Approximate values from a learned model for real and hypothetical materials (not first-principles results):

With ML-r²SCAN, we obtain for iron-magnesium-lanthanum glass (76 at.% Fe, 13 at.% Mg and 11 at.% La) (remark: a learned potential made the glass; the modulus is about 15% above a fully relaxed glass's) a Young's modulus of 81 GPa.

With ML-r²SCAN, we obtain for amorphous Co44Fe35P14Ni7 (remark: a learned potential made the glass; the modulus is about 15% above a fully relaxed glass's) a Young's modulus of 153 GPa.

Calculations on amorphous Ti-doped Al₂O₃ (17 cation % Ti) with ML-r²SCAN+rVV10 (remark: a learned potential made the glass) yield a Young's modulus of 157 GPa.

With ML-r²SCAN+rVV10, we obtain for amorphous B81Hf19 at 3.203 g/cm³ (remark: a learned potential made the glass) a Young's modulus of 512 GPa.

Calculations on amorphous germanium-arsenic-selenium-sulfur (24 at.% Ge, 27 at.% As, 35 at.% Se and 14 at.% S) with ML-r²SCAN+rVV10 (remark: a learned potential made the glass) yield a Young's modulus of 20.9 GPa.

With ML-r²SCAN+rVV10, we obtain for amorphous Zr-Ta-Mg-Hf-O (cation ratio Zr:Ta:Mg:Hf = 44:33:13:10) (remark: a learned potential made the glass) a Young's modulus of 122 GPa.

With ML-r²SCAN+rVV10, we obtain for amorphous germanium-silicon-arsenic-tellurium (3 at.% Ge, 15 at.% Si, 35 at.% As and 47 at.% Te) (remark: a learned potential made the glass) a Young's modulus of 19.8 GPa.

With ML-r²SCAN+rVV10, we obtain for amorphous Si₂₇.₃Ba₁₀.₁O₅₈.₂N₄.₄ (remark: a learned potential made the glass) a Young's modulus of 61 GPa.

Calculations on amorphous As3S26Hf66Se5 with ML-r²SCAN+rVV10 (remark: a learned potential made the glass) yield a Young's modulus of 117 GPa.

With ML-r²SCAN+rVV10, we obtain for amorphous Zr-La-O (cation ratio Zr:La = 67:33) (remark: a learned potential made the glass) a Young's modulus of 114 GPa.

Calculations on amorphous cobalt-aluminum-boron (42 at.% Co, 16 at.% Al and 42 at.% B) with ML-r²SCAN (remark: a learned potential made the glass; the modulus is about 15% above a fully relaxed glass's) yield a Young's modulus of 213 GPa.

Calculations on amorphous Hf₃₂.₆Si₄O₄₃.₇N₁₉.₇ with ML-r²SCAN+rVV10 (remark: a learned potential made the glass) yield a Young's modulus of 157 GPa.

With ML-r²SCAN+rVV10, we obtain for amorphous Ge68Ca22B10 oxide (remark: a learned potential made the glass) a Young's modulus of 60 GPa.

Calculations on amorphous Fe74Si10B6Al10 with ML-r²SCAN (remark: a learned potential made the glass; the modulus is about 15% above a fully relaxed glass's) yield a Young's modulus of 150 GPa.

Calculations on amorphous Zr38W29Ta17B16 oxide with ML-r²SCAN+rVV10 (remark: a learned potential made the glass) yield a Young's modulus of 67 GPa.

With ML-r²SCAN+rVV10, we obtain for amorphous Si₂₄.₂Ca₂₀.₆O₂₇.₆N₂₇.₆ (remark: a learned potential made the glass) a Young's modulus of 110 GPa.

Calculations on amorphous Al-Hf-Ti-O (cation ratio Al:Hf:Ti = 44:43:13) with ML-r²SCAN+rVV10 (remark: a learned potential made the glass) yield a Young's modulus of 150 GPa.

With ML-r²SCAN, we obtain for nickel-yttrium-tantalum glass (64 at.% Ni, 30 at.% Y and 6 at.% Ta) (remark: a learned potential made the glass; the modulus is about 15% above a fully relaxed glass's) a Young's modulus of 74 GPa.

Calculations on cobalt-tantalum-boron glass (48 at.% Co, 38 at.% Ta and 14 at.% B) with ML-r²SCAN (remark: a learned potential made the glass; the modulus is about 15% above a fully relaxed glass's) yield a Young's modulus of 188 GPa.

Calculations on amorphous Si51N22H15C12 at 2.000 g/cm³ with ML-r²SCAN+rVV10 (remark: a learned potential made the glass) yield a Young's modulus of 94 GPa.

Calculations on amorphous Ga-In-Ta-O (cation ratio Ga:In:Ta = 45:37:18) with ML-r²SCAN+rVV10 (remark: a learned potential made the glass) yield a Young's modulus of 107 GPa.

Calculations on calcium-zirconium-copper glass (58 at.% Ca, 28 at.% Zr and 14 at.% Cu) with ML-r²SCAN (remark: a learned potential made the glass; the modulus is about 15% above a fully relaxed glass's) yield a Young's modulus of 24.6 GPa.

Calculations on amorphous Cu54Ge46 oxide with ML-r²SCAN+rVV10 (remark: a learned potential made the glass) yield a Young's modulus of 63 GPa.

With ML-r²SCAN+rVV10, we obtain for amorphous Y78Mg22 oxide (remark: a learned potential made the glass) a Young's modulus of 112 GPa.

With ML-r²SCAN+rVV10, we obtain for amorphous Al64Hf36 oxynitride with 50% N (remark: a learned potential made the glass) a Young's modulus of 176 GPa.

With ML-r²SCAN+rVV10, we obtain for amorphous C:H (22 at.% H, 2.066 g/cm3) (remark: a learned potential made the glass) a Young's modulus of 205 GPa.

Calculations on amorphous Al76Ni24 oxide with ML-r²SCAN+rVV10 (remark: a learned potential made the glass) yield a Young's modulus of 151 GPa.

Calculations on amorphous C80H20 at 2.652 g/cm³ with ML-r²SCAN+rVV10 (remark: a learned potential made the glass) yield a Young's modulus of 480 GPa.

With ML-r²SCAN+rVV10, we obtain for amorphous C:H (5 at.% H, 2.180 g/cm3) (remark: a learned potential made the glass) a Young's modulus of 259 GPa.

With ML-r²SCAN+rVV10, we obtain for amorphous Si51B30H13C6 at 2.414 g/cm³ (remark: a learned potential made the glass) a Young's modulus of 144 GPa.

Calculations on amorphous B₀.₄C₀.₂₂₉N₀.₃₇₁:H (65 at.% H, 1.810 g/cm3) with ML-r²SCAN+rVV10 (remark: a learned potential made the glass) yield a Young's modulus of 89 GPa.

Calculations on amorphous Sb24As21Ga5Se50 with ML-r²SCAN+rVV10 (remark: a learned potential made the glass) yield a Young's modulus of 20.6 GPa.